Predictions of a model fitted to DFT for possibly hypothetical materials (not simulated directly):

| Compound | Space group | Theory | Least unscreened plasma energy over polarisations [eV] |
|---|---|---|---|
| Ti₈Rh₃Pd | P4/mmm | ML-DFT (r2SCAN) | 2.44 |
| RhPdZn2 | Fm-3m | ML-DFT (r2SCAN) | 5.49 |
| Si3IrPd2 | P4/mmm | ML-DFT (r2SCAN) | 4.10 |
| CaMnLiP | P4/nmm | ML-DFT (r2SCAN) | 0.90 |
| Ca₄Al₉Zn₃Pt₈ | P4₂/mmc | ML-DFT (r2SCAN) | 2.95 |
| Zr₄AlAsRh₂ | P4/mmm | ML-DFT (r2SCAN) | 2.90 |
| PtSn₂ | Pnnm | ML-DFT (r2SCAN) | 4.12 |
| Sr₅Si₇Ni₃Ir₄C₄ | P6₃/mmc | ML-DFT (r2SCAN) | 1.16 |
| ScAg11Al | C2/m | ML-DFT (r2SCAN) | 4.52 |
| CaSc₄Pt₅ | P4/mmm | ML-DFT (r2SCAN) | 4.48 |
| Sr₂Pd₂Bi₂As | I4/mmm | ML-r2SCAN+rVV10 | 2.14 |
| Ca₈CuSn₂ | P4mm | ML-DFT (r2SCAN) | 1.41 |
| PtMg₈ | I4/mmm | ML-DFT (r2SCAN) | 5.87 |
| Hf4TiSe4 | I4/m | ML-DFT (r2SCAN) | 2.21 |
| Y₁₀Ge₃As₃ | P6̄2m | ML-DFT (r2SCAN) | 2.00 |
| Y₂Pd₄Sb₃Bi | P4̄m2 | ML-DFT (r2SCAN) | 2.86 |
| Sc₂AuZn₂ | I4mm | ML-DFT (r2SCAN) | 1.86 |
| Ta₃W₂Ru | P4/mmm | ML-DFT (r2SCAN) | 4.53 |
| TaSeS | P3m1 | ML-r2SCAN+rVV10 | 1.44 |
| Ca₃Ta₄Ni₃GeSb₇ | Cmmm | ML-DFT (r2SCAN) | 1.27 |
| LaPdAsO | Amm2 | ML-DFT (r2SCAN) | 0.73 |
| Al3FeRe5Pt2Rh | Cm | ML-DFT (r2SCAN) | 2.08 |
| Ca4PtAg | C2/c | ML-DFT (r2SCAN) | 2.77 |
| Sc₃TiSbAsP | P3m1 | ML-DFT (r2SCAN) | 1.65 |
| IrRh₃Au₆C₂ | Immm | ML-DFT (r2SCAN) | 3.54 |
| Sr3Pd7Al2 | R-3m | ML-DFT (r2SCAN) | 2.90 |
| Te₂PtIn₈ | Pbcm | ML-DFT (r2SCAN) | 2.18 |
| Ti₃Ta₄Si₄ | Immm | ML-DFT (r2SCAN) | 2.23 |
| La₈Cu₂PCSe₄ | Ibam | ML-r2SCAN+rVV10 | 1.52 |
| AuSnBi₃ | Ima2 | ML-r2SCAN+rVV10 | 2.56 |
| La₆Th₂Ti₂Nb₈Co | Pmmm | ML-DFT (r2SCAN) | 2.29 |
| Pt2Sn3Te | P4/m | ML-r2SCAN+rVV10 | 3.21 |